Surrogate-model predictions for real and hypothetical materials (not calculations).

When the (0 0 1) Mo2AgLiO7 surface (Imma, No. 74) is calculated with ML-r2SCAN, the ionization energy is 6.63 eV. When the (1 1 1) DyLaCs2Se4 surface (P2/m, No. 10) is calculated with ML-r2SCAN+rVV10 (remark: 4f levels left out), the ionization energy is 4.50 eV.